Estimates, from a fitted model

For each compound: ML-estimated bulk modulus [GPa]; ML-estimated enthalpy of formation ΔH_f [eV/at.]; ML-estimated thermal expansion coefficient [10⁻⁶/K]; ML-estimated volume per atom [Å³]; ML-estimated total thermal conductivity [W/(cm K)]
Al1 Cs1 N1 Zr3 | 74 -0.76 12.5 22.5 0.0434
EuSbO4 | 152 -2.57 6.5 13.02 0.062
CrFeCoO | 172 -0.78 10.8 10.91 0.138
CoMn3 | 123 -0.13 13.6 12.28 0.169
In1 Se1 Ti2 (P63/mmc) | 100 -0.76 12.5 18.59 0.051
Dy3 Ge3 Se3 Te10 Zr2 | 35.3 -1.00 12.8 28.4 0.0071
As1 Ca1 Co1 I1 | 37.8 -0.91 19.5 25.1 0.0268
Cu1 Li1 O4 P1 | 73 -2.15 11.2 10.32 0.0380